Estimates for ideal, clean interfaces

ML-estimated r2SCAN+rVV10 run on rock-salt CdO (100) with a fcc Rh (111) overlayer (remark: this method failed a lab check: work of separation) finished: work of interfacial separation = 1.75 J/m^2
ML-estimated r2SCAN+rVV10 run on tetragonal Sr2TiO4 (001) with a TaN (10-10) (P-62m) overlayer (remark: this method failed a lab check: work of separation) finished: work of interfacial separation = 1.95 J/m^2